Properties predicted by machine learning for possibly hypothetical materials (not simulated directly)

Ba2CaBi2 in Cmc2_1, lithium substitutional on calcium (LiCa), in the growth that favours it most by ML-r2SCAN+rVV10 with HSE06 band edges (remark: further charges may be stable) => formation energy with Fermi level in mid gap 0.64 eV
delta-cadmium(II) iodate, interstitial oxygen (O_i), in the growth that favours it most by ML-r2SCAN with HSE06 band edges (remark: further charges may be stable) => formation energy with Fermi level in mid gap 1.78 eV
Al2SiTe in I-42d, cobalt substitutional on aluminum (CoAl) by an ML model of the study of a defect (r2SCAN, against HSE06's band edges) (remark: further charges may be stable) => defect's formation energy in mid-gap, under the growth that favours it 3.26 eV
ordered Zn0.25Mg0.75S in P-43m, silicon substitutional on sulfur (SiS) by an ML model of the study of a defect (r2SCAN+rVV10, against HSE06's band edges, with one trapped carrier's self-interaction removed) (remark: further charges may be stable) => defect's formation energy in mid-gap, under the growth that favours it 4.03 eV
GaAs in F-43m, S on As's site, in the growth that favours it most by ML-r2SCAN with HSE06 band edges (remark: further charges may be stable) => formation energy with Fermi level in mid gap 0.56 eV
MgGe2O5 in P-1, Al on Mg's site, in the growth that favours it most by ML-r2SCAN with HSE06 band edges (remark: further charges may be stable) => formation energy with Fermi level in mid gap -0.09 eV
Li5Ga25Se2S38 in C2, hydrogen interstitial (H_i) by an ML model of the study of a defect (r2SCAN, against HSE06's band edges) (remark: further charges may be stable) => defect's formation energy in mid-gap, under the growth that favours it 0.83 eV
beta-triboron silicide, arsenic substitutional on silicon (AsSi), in the growth that favours it most by ML-r2SCAN with HSE06 band edges (remark: further charges may be stable) => formation energy with Fermi level in mid gap 0.65 eV
ScAsS3 in Pnma, zirconium substitutional on scandium (ZrSc), in the growth that favours it most by ML-r2SCAN+rVV10 with HSE06 band edges (remark: further charges may be stable) => formation energy with Fermi level in mid gap -0.02 eV
BaTi4O9 in Pmmn, La on Ba's site, in the growth that favours it most by ML-r2SCAN with HSE06 band edges (remark: further charges may be stable) => formation energy with Fermi level in mid gap -0.91 eV
Cd2Si3Ge3O14 in I-4, Pm on Ge's site, in the growth that favours it most by ML-r2SCAN with HSE06 band edges (remark: further charges may be stable) => formation energy with Fermi level in mid gap 3.15 eV
CsBiO2 in Pbcm, lead substitutional on bismuth (PbBi), in the growth that favours it most by ML-r2SCAN with HSE06 band edges (remark: further charges may be stable) => formation energy with Fermi level in mid gap 0.31 eV
TlGdTe2 in R-3m, nitrogen substitutional on tellurium (NTe), in the growth that favours it most by ML-r2SCAN+rVV10 with HSE06 band edges (remark: further charges may be stable) => formation energy with Fermi level in mid gap 1.13 eV
Mg3V2O8 (magnesium orthovanadate) in R-3m, lithium substitutional on magnesium (Li_Mg), in the growth that favours it most by ML-r2SCAN with HSE06 band edges (remark: further charges may be stable) => formation energy with Fermi level in mid gap 0.79 eV
BaMgF4 (barium magnesium tetrafluoride) in Cmc2_1, scandium substitutional on magnesium (ScMg), in the growth that favours it most by ML-r2SCAN with HSE06 band edges (remark: further charges may be stable) => formation energy with Fermi level in mid gap -2.34 eV
ordered In1.5Ga0.5O3 in Ia-3, fluorine substitutional on oxygen (FO), in the growth that favours it most by ML-r2SCAN with HSE06 band edges (remark: further charges may be stable) => formation energy with Fermi level in mid gap -1.43 eV
MgCdSn2As4 in I-4, oxygen substitutional on arsenic (OAs), in the growth that favours it most by ML-r2SCAN+rVV10 with HSE06 band edges (remark: further charges may be stable) => formation energy with Fermi level in mid gap 3.02 eV
LiBiF4 in C2/c, sulfur substitutional on fluorine (SF), in the growth that favours it most by ML-r2SCAN with HSE06 band edges (remark: further charges may be stable) => formation energy with Fermi level in mid gap 2.47 eV
B3As2P in Imm2, interstitial phosphorus (P_i), in the growth that favours it most by ML-r2SCAN with HSE06 band edges (remark: further charges may be stable) => formation energy with Fermi level in mid gap 6.66 eV
BaPd2S4 in P2_1/m, oxygen substitutional on sulfur (OS), in the growth that favours it most by ML-r2SCAN with HSE06 band edges (remark: further charges may be stable) => formation energy with Fermi level in mid gap 1.31 eV
MgSc2Se4 (magnesium scandium selenide) in Fd-3m, lithium substitutional on magnesium (LiMg), in the growth that favours it most by ML-r2SCAN with HSE06 band edges (remark: further charges may be stable) => formation energy with Fermi level in mid gap 0.13 eV
CuInSnSe4 in I-4, boron interstitial (B_i) by an ML model of the study of a defect (r2SCAN, against HSE06's band edges) (remark: further charges may be stable) => defect's formation energy in mid-gap, under the growth that favours it 2.52 eV
Hg3Se2Cl2 in I2_13, hydrogen interstitial (H_i), in the growth that favours it most by ML-r2SCAN+rVV10 with HSE06 band edges (remark: further charges may be stable) => formation energy with Fermi level in mid gap 0.82 eV
GaAl3Sb2As2 in C2, hydrogen interstitial (H_i) by an ML model of the study of a defect (r2SCAN+rVV10, against HSE06's band edges) (remark: further charges may be stable) => defect's formation energy in mid-gap, under the growth that favours it 1.59 eV